These calculated values have been blurred a little, so none is exact

crystal, symmetry, system, method, remark, result
alpha-quartz SiO2, P3221, F_O substitutional defect and one H atom in an interstitial position side by side, approximate HSE06, the host may rearrange around F_O(0), charge-neutral pair binding energy 3.77 eV
hexagonal GaN, -, Ca_Ga-Ge_Ga pair, approximate HSE06, -, binding energy evaluated at the valence band's top 0.12 eV
rutile SnO2, -, N substituting for O paired with Sb on the Sn site, approximate HSE06, N_O–Sb_Sn(+6) may not be converged; the host may rearrange around N_O–Sb_Sn(+6); N_O(+5) can rearrange into a lower defect; N_O(+5) may not be converged; the host may rearrange around N_O(+5), defect-pair binding energy for N_O(+5) + Sb_Sn(+1) → N_O–Sb_Sn(+6) -0.86 eV
monoclinic ZrO2, P21/c, Ge on Zr's site next to Nb on Zr's site, approximate HSE06, -, fixed-charge binding energy (q = +1) 0.11 eV
polar orthorhombic HfO2, -, Ta_Hf-H_i pair, approximate HSE06, -, binding energy (positive if they attract) (Fermi level at mid-gap) 0.37 eV
CaF2, Fm-3m, vacancy on the calcium site next to a V_F vacancy, approximate HSE06, the host may rearrange around v_Ca(0), E_B (neutral) 6.99 eV
zinc-blende AlAs, F-43m, nearest-neighbour configuration of one C atom in place of a host As atom and a vacancy on the As sublattice, approximate HSE06, -, equilibrium binding energy at the conduction band's bottom -0.17 eV
4H-SiC, -, "extra, interstitial N atom paired with an extra, interstitial N atom", approximate HSE06, the host may rearrange around N_i–N_i(+2); N_i can rearrange into a lower defect, stabilization energy of the pair in N_i(+1) + N_i(+1) → N_i–N_i(+2) 3.61 eV
α-Al2O3, -, interstitial H beside substitutional La on the Al sublattice, approximate HSE06, the host may rearrange around La_Al–H_i(+3), energy gain upon La_Al(+2) + H_i(+1) → La_Al–H_i(+3) 0 eV
cubic BN, -, Si-on-B substitution directly beside substitutional C on the B site, approximate HSE06, -, binding energy of the neutral pair 3.52 eV
HfZrO4, Pc, "F-on-O substitution paired with Al at a site normally held by Zr at nearest-neighbour distance, an ordered alloy", approximate HSE06, -, E_B (neutral) 4.54 eV
InGaZnO4, P2/m, "one F atom in an interstitial position in the first coordination shell of Hf at a site normally held by In, an ordered alloy", approximate HSE06, the host may rearrange around Hf_In–F_i(+1); Hf_In–F_i can rearrange into a lower defect; F_i can rearrange into a lower defect, binding energy (positive if they attract) (Hf_In(+1) + F_i(0) → Hf_In–F_i(+1)) 0.72 eV